Machine-learning estimates, not calculations

According to estimated r2SCAN, V_Si-mediated Hf_Si diffusion in elemental silicon in Fd-3m (diamond-cubic, 2- charge state) has a migration barrier of 2.17 eV.

According to ML-predicted r2SCAN, Ta migration by the vacancy mechanism in SiC in F-43m (3C, on Si's site, paired with a vacancy of Si, charge +1) has a migration barrier of 5.77 eV.

According to ML-predicted r2SCAN, V_Zr-mediated C_Zr diffusion in zirconium oxide in P21/c (monoclinic, 4- charge state) has a migration barrier of 3.51 eV.

At the surrogate HSE06 level, interstitial Pt (Pt_i) diffusion in zinc telluride in F-43m (zinc-blende, neutral charge state) shows a migration barrier of 0.57 eV.